# Values estimated by a neural network

ML-r²SCAN+rVV10 gives In$_{2}$SeTe$_{2}$ [No. 109] a distance to the next conduction band of 0.3 eV.
ML-r²SCAN+rVV10 gives CuKLa$_{2}$O$_{4}$ [No. 63] a distance to the next conduction band of 0.1 eV.
ML-r2SCAN gives As$_{3}$K$_{6}$Li$_{2}$O$_{14}$Pa [No. 1] a distance to the next conduction band of 0.1 eV.
ML-r²SCAN+rVV10 predicts that C$_{5}$F$_{4}$NNa [No. 62] has a distance to the next conduction band of 0.0 eV.
ML-r2SCAN gives CaFe$_{5}$H$_{24}$Sr$_{6}$ [No. 189] a distance to the next conduction band of 0.1 eV.
ML-r²SCAN+rVV10 predicts that AsAu$_{2}$CuPS$_{6}$Sn [No. 2] has a distance to the next conduction band of 0.4 eV.
ML-r²SCAN+rVV10 gives AgGaMgS$_{3}$ [No. 8] a distance to the next conduction band of 1.6 eV.
ML-r2SCAN gives H$_{4}$Li$_{6}$S [No. 63] a distance to the next conduction band of 0.1 eV.
ML-r2SCAN predicts that Fr$_{2}$H$_{12}$N$_{6}$Pt [No. 4] has a distance to the next conduction band of 0.5 eV.
ML-r²SCAN+rVV10 predicts that FrCd2In4Br4Cl9 [Pc] has a distance to the next conduction band of 0.2 eV.
ML-r²SCAN+rVV10 predicts that CaO$_{8}$P$_{2}$Rb$_{4}$ [No. 72] has a distance to the next conduction band of 1.2 eV.
ML-r2SCAN gives AsF$_{5}$Rb$_{2}$Se [No. 15] a distance to the next conduction band of 0.5 eV.